Machine-learning estimates, not calculations

Compound	Symmetry	Case	Method	Result
monoclinic HfO2	P21/c	Fe in place of one Hf atom next to Mg substituting for Hf	surrogate HSE06	association energy for Fe_Hf(-2) + Mg_Hf(-2) → Fe_Hf–Mg_Hf(-4) -0.73 eV
4H-SiC	-	complex of a La_Si substitution and N on the Si site	ML-HSE06	fixed-charge binding energy (q = 0) 1.59 eV
α-quartz SiO2	P3221	P_Si-Na_i pair	estimated HSE06	pair binding energy at total charge +2 -1.29 eV
cubic diamond (C)	-	nearest-neighbor pair of interstitial Mn and N substituting for C	estimated HSE06	binding energy for E_F pinned at the conduction band's bottom 2.78 eV
alpha-quartz GeO2	P3121	In on Ge's site next to Si on Ge's site	estimated HSE06	binding energy for E_F pinned at the host's own trapped hole's level 0.33 eV
diamond-cubic Ge	Fd-3m	complex of Co at a site normally held by Ge and a single Zn atom replacing Ge at nearest-neighbour separation	ML-HSE06	binding energy, neutral complex from neutral partners 0.57 eV
β-Ga2O3	-	single Be interstitial immediately neighbouring Si on the Ga sublattice	ML-HSE06	binding energy (positive if they attract) (Si_Ga(+1) + Be_i(0) → Si_Ga–Be_i(+1)) 0.06 eV
InGaZnO4	P2/m	1NN complex of the W_Zn substitutional defect with the Sc_Zn substitutional defect, an ordered alloy	estimated HSE06	pair binding energy (Sc_Zn(+1) + W_Zn(+2) → Sc_Zn–W_Zn(+3)) -0.46 eV